Formula & Space group & Method & Work function φ [eV] \\
\hline
Mo$_2$Se$_3$ (001) & C2/m & ML-rev-vdW-DF2 & 4.79 \\
Ca$_2$Pd$_3$Ge (01-15) & R-3m & ML-r²SCAN & 3.30 \\